Surrogate-model predictions

compound & functional & remark & work of separation [J/m²] \\
\hline
perovskite Ti$_{3}$AlC(100) on a hexagonal GdInO$_{3}$(10$\bar{1}$0) substrate & estimated r²SCAN+rVV10 & this method failed a lab check: work of separation & 2.67 \\
hexagonal FeSn(0001) on an orthorhombic YAlO$_{3}$(110) substrate & estimated r²SCAN+rVV10 & this method failed a lab check: work of separation & 0.89 \\
P63/mmc Ru(10-10) on Cmcm ZrGe2(010) & estimated r²SCAN+rVV10 & - & 4.43 \\
hexagonal Hf$_{2}$S(10$\bar{1}$2) on an orthorhombic InOF(011) substrate & estimated r²SCAN+rVV10 & this method failed a lab check: work of separation & 3.24 \\
tetragonal MoO$_{2}$(101) on a hexagonal MoN(11$\bar{2}$0) substrate & estimated r²SCAN+rVV10 & - & 3.69 \\
antifluorite Ir$_{2}$P(110) on a cubic ScAl$_{3}$(111) substrate & estimated r²SCAN+rVV10 & - & 3.86 \\
tetragonal ZnP$_{2}$(001) on a tetragonal Ba$_{3}$SiO$_{5}$(001) substrate & estimated r²SCAN+rVV10 & - & 1.01 \\
stannite Ag$_{2}$ZnSnS$_{4}$(001) on an orthorhombic Sr$_{3}$As$_{4}$(010) substrate & estimated r²SCAN+rVV10 & - & 0.84 \\
I4/mmm Pt2Si(100) on P63/mmc Cr2AlC(0001) & estimated r²SCAN+rVV10 & - & 4.29 \\
P4/mmm FePt(100) on Ama2 Sr2GeSe4(100) & estimated r²SCAN+rVV10 & this method failed a lab check: work of separation & 1.4 \\
hexagonal Ru(0001) on a trigonal SrMg$_{2}$Sb$_{2}$(10$\bar{1}$1) substrate & estimated r²SCAN+rVV10 & this method failed a lab check: work of separation & 1.79 \\
zircon-type CaCrO$_{4}$(100) on a hexagonal LaSeF(0001) substrate & estimated r²SCAN+rVV10 & - & 0.58 \\
R-3c CaCO3(10-11) on Pbcn CaNb2O6(100) & estimated r²SCAN+rVV10 & - & 1.21 \\
Ca(111) coating on NiSi(111) & estimated r²SCAN+rVV10 & this method has passed no lab check, and failed one on pairs that react & 2.52 \\
hexagonal VB$_{2}$(10$\bar{1}$1) on a hexagonal MnTe(10$\bar{1}$2) substrate & estimated r²SCAN+rVV10 & this method failed a lab check: work of separation & 1.16 \\
orthorhombic Co$_{2}$Si(100) on a rhombohedral RbErO$_{2}$(10$\bar{1}$4) substrate & estimated r²SCAN+rVV10 & this method failed a lab check: work of separation & 1.71 \\